Surrogate-model predictions

compound  space group  system  functional  remark  result
wurtzite ZnO  -  Sr occupying one Zn site and a single Nb atom replacing Zn side by side  estimated HSE06  shallow levels aren't counted  +2/+1 level below the conduction band minimum 0.49 eV
wurtzite GaN  -  1NN complex of one Zr atom in place of a host Ga atom with interstitial F  estimated HSE06  shallow levels aren't counted  +1/0 level below the conduction band minimum 2.96 eV
monoclinic HfO2  P21/c  1NN complex of the Cd-on-Hf substitution with Sn occupying one Hf site  surrogate HSE06  shallow levels aren't counted  energy of the -2/-4 transition below the conduction band bottom 0.83 eV
θ-Al2O3  C2/m  interstitial Fe next to interstitial H  estimated HSE06  shallow levels aren't counted  transition level below conduction band (+4/+3) 6.32 eV